1. In₂IrBi (space group Pnma): ML-r²SCAN longitudinal sound velocity 3.37 km s⁻¹
2. C22H26I2N2O2 (space group P-1): ML-r²SCAN+rVV10 shifted to the HSE06 gap α_dir(589 nm) 0.0 per μm
3. KRb₂AsF₆ (space group Fm-3m): ML-r²SCAN lattice vibrational free energy at 600 K -185 meV/atom
4. Al₅CuPdBa (space group R-3m): ML-r²SCAN elastic stiffness C44 50.4 GPa
5. Ba2SrVF9 (space group C2/c): ML-r²SCAN minimum lattice thermal conductivity 0.803 W/mK
6. Zn₁₂Zr₉Mg₆Pu (space group C2/m): ML-r²SCAN ε2 at 3 eV excluding the intraband (Drude) term 14.3
7. VMgN₂ (space group R-3m): ML-r²SCAN saturation magnetisation μ_0M_s 0.074 T
8. BaMoO₃(100) (Pm-3m)/CdSe(110) (F-43m) interface: ML-r²SCAN+rVV10 with HSE06 band edges (remark: this method failed a lab check) EF − Ev at the interface 1.52 eV
9. InCa₂O₃Br (space group P4/nmm): ML-r²SCAN lattice vibrational free energy at 600 K -101 meV/atom
10. La2Pt2Cu (space group Immm): ML-r²SCAN unscreened Drude plasma frequency ħω_p 3.77 eV
11. Ga₄Cr₆Sc₂₄Sr (space group P2/m): ML-r²SCAN product of resistivity and mean free path 54.3 ×10⁻¹⁶ Ω m²
12. Cr₃AuSn₂Ge₄ (space group P-4m2): ML-r²SCAN Debye temperature θD 268 K
13. Ru₄HfZr₃ (space group Pmmm): ML-r²SCAN ε2 at 2 eV excluding the intraband (Drude) term 22.0
14. FeNiO₂ (space group R3c): ML-r²SCAN+U maximum atomic magnetic moment μ_max 3.55 μ_B
15. P-62m Pd2Ge(10-10) on Fd-3m Si(100): ML-r²SCAN+rVV10 shortest film–substrate distance 2.32 angstrom
16. FeTeS₃ (space group P3): ML-r²SCAN magnitude of the hydrostatic piezoelectric coefficient dh 22.79 pC/N